Within ML-r2SCAN, K2Cd2Ge2S7 [P-31m] is found to have an effective mass of electrons of 0.34 m_e. Within ML-r2SCAN+rVV10, without spin-orbit coupling, over all directions, SnTeO [P21/c] is found to have an effective mass of electrons of 0.41 m_e. Within ML-r2SCAN, without spin-orbit coupling, over all directions, K8Ge4TeSe4S7 [P1] is found to have an effective mass of electrons of 1.18 m_e. Na₃Sn₂PaSe₆ [C2/m, No. 12] was studied in ML-r2SCAN+rVV10, where its effective mass of electrons equals 20.2 m_e. Within ML-r2SCAN+rVV10, La₂(C₃H₂O₆)₃·6H₂O [R32, No. 155] is found to have an effective mass of electrons of 14.6 m_e. Gd₂Ga₄O₉ [C2/m, No. 12] (carriers: electrons) was studied in ML-HSE06 with spin-orbit coupling where it matters, where its effective mass of electrons equals 0.38 m_e. C10H12N4O2SZn [P-1] was studied in ML-r2SCAN+rVV10, where its effective mass of electrons equals 6.3 m_e. Sr₃Co₇TeP₆O₂₇ [R3̄, No. 148] was studied in ML-r2SCAN+U, where its effective mass of electrons equals 15.1 m_e. KLiMgBeF6 [C2/c] was studied in ML-r2SCAN, where its effective mass of electrons equals 0.61 m_e. Within ML-r2SCAN, Sr₄Nd₂V₃As₃O₂₂ [Imm2, No. 44] is found to have an effective mass of electrons of 7.1 m_e. Within ML-r2SCAN+rVV10, Ca₂Nb₃TeI₈Br₃ [I4̄m2, No. 119] is found to have an effective mass of electrons of 2.69 m_e. CdThV2O8 [I-4m2] was studied in ML-r2SCAN, where its effective mass of electrons equals 1.68 m_e. Within ML-r2SCAN, LiAlTiO₄ [Imma, No. 74] is found to have an effective mass of electrons of 1.31 m_e. phosphorus(V) bromide (PBr₅) [C2/m, No. 12] was studied in ML-r2SCAN+rVV10, where its effective mass of electrons equals 0.89 m_e. BaInCl₃ [P2₁/m, No. 11] was studied in ML-r2SCAN+rVV10, where its effective mass of electrons equals 0.90 m_e. Na₃VO₁₉ [C2, No. 5] was studied in ML-r2SCAN+rVV10, where its effective mass of electrons equals 14.2 m_e. Within ML-r2SCAN, LiTaSiO5 [Pnma] is found to have an effective mass of electrons of 2.09 m_e. Ba₂CdCl₆ [P2₁/c, No. 14] was studied in ML-r2SCAN+rVV10, where its effective mass of electrons equals 0.63 m_e. PbGa2SnSe6 [C2/c] was studied in ML-r2SCAN+rVV10, where its effective mass of electrons equals 0.54 m_e. BaGaGeH [P3m1] was studied in ML-r2SCAN, where its effective mass of electrons equals 0.148 m_e. Within ML-r2SCAN, BiSc₃S₆ [Cc, No. 9] is found to have an effective mass of electrons of 1.30 m_e. BaYCuSeS₂ [Cmcm, No. 63] was studied in ML-r2SCAN, where its effective mass of electrons equals 0.65 m_e. Cs₃Rh₃SiS₈ [R3̄m, No. 166] was studied in ML-r2SCAN+rVV10, where its effective mass of electrons equals 0.57 m_e. Within ML-r2SCAN, K3SrCa2H9 [P-3m1] is found to have an effective mass of electrons of 0.71 m_e.